- amorphous aluminum sodium barium phosphorus oxide (Al₀.₆₄Na₀.₂₂Ba₀.₀₈P₀.₀₆O₁.₃): ML-r²SCAN with HSE06's shift (remark: a learned potential made the glass; this method failed a lab check) predicted Tauc band gap 5.47 eV
- amorphous Te-Se-Si (33 at.% Se and 22 at.% Si, balance Te): ML-r²SCAN with HSE06's shift (remark: a learned potential made the glass; this method failed a lab check) predicted Tauc band gap 1.12 eV
- amorphous Se-As-Te (24 at.% As and 17 at.% Te, balance Se): ML-r²SCAN with HSE06's shift (remark: a learned potential made the glass; this method failed a lab check) predicted Tauc band gap 1.17 eV
- amorphous Se-As-Ge-Si (11 at.% As, 10 at.% Ge and 5 at.% Si, balance Se): ML-r²SCAN with HSE06's shift (remark: a learned potential made the glass; this method failed a lab check) predicted Tauc band gap 1.71 eV
- amorphous Ca49Si31Al20 oxide: ML-r²SCAN with HSE06's shift (remark: a learned potential made the glass; this method failed a lab check) predicted Tauc band gap 5.94 eV
- amorphous Se-As-In (17 at.% As and 6 at.% In, balance Se): ML-r²SCAN with HSE06's shift (remark: a learned potential made the glass; this method failed a lab check) predicted Tauc band gap 1.42 eV
- amorphous Al₃₃.₄Si₇.₃O₄₈.₆N₁₀.₇: ML-r²SCAN with HSE06's shift (remark: a learned potential made the glass; this method failed a lab check) predicted Tauc band gap 5.20 eV
- amorphous Si45Ca44Mn11 oxide: ML-r²SCAN with HSE06's shift (remark: a learned potential made the glass; this method failed a lab check) predicted Tauc band gap 4.34 eV
- amorphous Hf77Al13Ti10 oxide: ML-r²SCAN with HSE06's shift (remark: a learned potential made the glass; this method failed a lab check) predicted Tauc band gap 4.38 eV
- amorphous Zn95Ta5 oxide: ML-r²SCAN with HSE06's shift (remark: a learned potential made the glass; this method failed a lab check) predicted Tauc band gap 2.42 eV
- amorphous Mg32La30Y27Hf11 oxynitride with 12% N: ML-r²SCAN with HSE06's shift (remark: a learned potential made the glass; this method failed a lab check) predicted Tauc band gap 3.78 eV
- amorphous zirconium strontium oxide (Zr₀.₆₉Sr₀.₃₁O₁.₆₉): ML-r²SCAN with HSE06's shift (remark: a learned potential made the glass; this method failed a lab check) predicted Tauc band gap 5.26 eV
- amorphous Ti₂₆.₁La₁₄.₇O₂₉.₆N₂₉.₆: ML-r²SCAN with HSE06's shift (remark: a learned potential made the glass; this method failed a lab check) predicted Tauc band gap 3.08 eV
- amorphous titanium gallium oxide (Ti₀.₅₃Ga₀.₄₇O₁.₇₆₅): ML-r²SCAN with HSE06's shift (remark: a learned potential made the glass; this method failed a lab check) predicted Tauc band gap 4.21 eV
- amorphous S-Sb (7 at.% Sb, balance S): ML-r²SCAN with HSE06's shift (remark: a learned potential made the glass; this method failed a lab check) predicted Tauc band gap 2.22 eV
- amorphous Sb-Se-Ge (34 at.% Se and 31 at.% Ge, balance Sb): ML-r²SCAN with HSE06's shift (remark: a learned potential made the glass; this method failed a lab check) predicted Tauc band gap 0.43 eV